{"compound": "spinel LiNi2O4", "system": "neutral O-site vacancy, O-rich growth conditions", "method": "ML-r²SCAN", "formation energy [eV]": 1.73}
{"compound": "Li2MgGeTe4", "space_group": "I-4", "method": "ML-r2SCAN+rVV10", "shear modulus [GPa]": 10.7}